Estimates, from a fitted model

Table. ML-estimated thermal conductivity [W/(cm K)].
As5Nd3Rh is 0.058
GaBiSe3 is 0.0075
Sm2SiO4(CO3) is 0.0146
CaY2O4 is 0.0291
Tb3NbO7 is 0.0098
Ca(SbF6)F [P-1] is 0.0240
Ta5Fe4P4 is 0.075
Rb0.13Tl0.87AsSe2 is 0.0053